## Ca9Ga27FeCo6 (P4/mcc)
ML-r²SCAN results
shear modulus μ: 48 GPa

## Ga4 Sc3 (Cmcm)
ML-r²SCAN results
bare plasma frequency ωpl: 3.0 eV

## Cu2 O4 Si1 (P42/mcm)
ML-r²SCAN+U and HSE06 results
high-frequency dielectric constant: 3.6

## In1 Y2 Zn6 (P-3m1)
ML-r²SCAN results
bare plasma frequency ωpl: 4.7 eV

## K8Mg7NiAs8 (Pnma)
ML-G0W0 with spin-orbit coupling results
estimated band gap: 1.5 eV

## Br1 S1 Y1 (F-43m)
ML-HSE results
high-frequency dielectric constant: 4.2

## C3 Sc4 (I-43d), scandium vacancy migration, path: the easiest
ML-r²SCAN on a learned potential's paths results
Em: 0.9 eV

## SiC(10−10) (4H structure)–Cr(110) interface
ML-r²SCAN+rVV10 results
remark: this method failed a lab check
interfacial cleavage energy: 3.8 J m⁻²

## amorphous SiO2/HfO2 stack with an oxide layer whose cations are 50% actinium and 50% titanium
ML-r²SCAN results
remark: a learned potential made the glass; this method failed a lab check; the HfO2 is largely crystalline
ΔVth: -0.38 V

## F-43m BAs(110) on P-3m1 CaMg2Sb2(10-11)
ML-r²SCAN+rVV10 with HSE06 band edges results
valence-band edge of BAs above that of CaMg2Sb2: -0.7 eV

## a-Si16.6B9.4Al7.6Ti2.5O63.8
ML-r²SCAN+rVV10 results
remark: a learned potential made the glass
mass density (ρ): 2.3 g/cm3

## Y2InBiO6 (P63cm), (21-30) surface
ML-RPBE results
adsorption energy of CO calculated with the RPBE functional: -0.4 eV

## As3 Ca3 Cs1 Mg3 Si1 (Pmn21), Co_Si defect
ML-DD-RSH-CAM results
remark: further charges may be stable
(0/-1) level relative to the valence band maximum: 0.7 eV

## Mn3Ni gate on ZrO2
ML-r²SCAN results
remark: a learned potential made the glass; this method failed a lab check
effective metal work function: 4.3 eV

## (1 0 -1) Ag1 Al1 O6 Sn2 surface (C2/c), from the bulk band edges
ML-r²SCAN results
VBM depth below vacuum: 6.7 eV

## Na2LiLa2As5 (P21/c), Na on As's site
ML-HSE results
remark: further charges may be stable
(0/-1) level relative to the valence band maximum: 0.4 eV

## GaS(0001) covered by InSb(111)A, coincidence cell 2
ML-r²SCAN+rVV10 results
remark: this method failed a lab check
work of separation (WoS): 0.2 J m⁻²

## Fm-3m Pd(111) on P21/c HfO2(10-1)
ML-r²SCAN+rVV10 with HSE06 band edges results
remark: this method failed a lab check
Schottky barrier height for electrons: 2.9 eV

## MgB4(001)/GaAs(100) interface
ML-r²SCAN+rVV10 with HSE06 band edges results
valence-band edge of MgB4 above that of GaAs: 0.7 eV

## (1 0 0) Sn1 Te4 Tl2 surface (P21/c)
ML-r²SCAN+rVV10 results
VBM depth below vacuum: 4.8 eV

## Cu5Th6Te (Cmmm)
ML-r²SCAN results
E_form: -0.2 eV per atom

## B1 Mn16 Pd22 (Pm-3m), neutral v_Pd defect, in the palladium-rich limit
ML-r²SCAN results
E_form: 1.6 eV

## Ca3 Ge2 (I4/mmm)
ML-r²SCAN results
E_form: -0.6 eV per atom

## Ca2ZnO3 (P-3m1), Al on Zn's site
an ML model of the study of a defect (r²SCAN, against HSE06's band edges) results
remark: further charges may be stable
defect formation energy (DFE) with EF at the center of the band gap, under defect-favoring growth conditions: 0.1 eV

## Bi3InS6 (P21/m)
ML-r²SCAN+rVV10 results
E_form: -0.5 eV per atom

## Ca1 O5 P1 V1 (P-3)
ML-r²SCAN+U results
estimated band gap: 1.1 eV

## (1 0 0) Pt1 Te2 Y2 surface (Pn-3m)
ML-r²SCAN+rVV10 results
surface energy: 0.5 J m⁻²

## (1 0 3) N1 W1 Zr2 surface (Immm)
an ML model of the study of adsorption in HSE06 (starting from r²SCAN's structures) results
ΔE_O* (HSE06): -2.9 eV

## CsK8MgF14 (C2/m)
ML-r²SCAN results
hole eff. mass: 15 m_0

## As4 Be1 Cd1 Ge2 (I-4), Zn_i defect
an ML model of the study of a defect (r²SCAN, against HSE06's band edges) results
remark: further charges may be stable
defect formation energy (DFE) with EF at the center of the band gap, under defect-favoring growth conditions: 2.5 eV

## W3Hf on amorphous HfO2
ML-r²SCAN results
remark: a learned potential made the glass; this method failed a lab check
effective metal work function: 3.7 eV

## Ti3SiC2/AlAs(001) interface
ML-r²SCAN results
interfacial energy per unit area (γ_int): -0.4 J m⁻²